## SrSnO3(010) [Pnma] contacted by LaZn5(10-10) [P6/mmm], coincidence cell 3
ML-r2SCAN+rVV10 with HSE06 band edges results
remark: this method failed a lab check
n-SBH: -0.10 eV

## ZnSiO3(010) [C2/c] contacted by CoSi2(111) [Fm-3m]
ML-r2SCAN+rVV10 with HSE06 band edges results
remark: this method failed a lab check
n-SBH: 1.48 eV

## Ag2GeO3(011) [P212121] contacted by TiO(001) [C2/m]
ML-r2SCAN+rVV10 with HSE06 band edges results
remark: this method failed a lab check
n-SBH: -0.19 eV

## CdCN2(01-12) [R-3m] contacted by BaAg2(112) [Imma]
ML-r2SCAN+rVV10 with HSE06 band edges results
remark: this method failed a lab check
n-SBH: 1.52 eV

## Ba3P2O8(01-15) [R-3m] contacted by Ir(100) [Fm-3m]
ML-r2SCAN+rVV10 with HSE06 band edges results
remark: this method failed a lab check
n-SBH: 3.56 eV

## P6/mmm HfB2(10-11) on C2/m Lu2Si2O7(110)
ML-r2SCAN+rVV10 with HSE06 band edges results
remark: this method failed a lab check
n-SBH: 2.02 eV

## AgCd2GaS4(100) [Pmn21] contacted by HoMg(110) [Pm-3m]
ML-r2SCAN+rVV10 with HSE06 band edges results
remark: this method failed a lab check; 4f levels left out
n-SBH: 0.02 eV

## ScVO4(110) [I41/amd] contacted by HfC(100) [Fm-3m]
ML-r2SCAN+rVV10 with HSE06 band edges results
remark: this method failed a lab check
n-SBH: 0.36 eV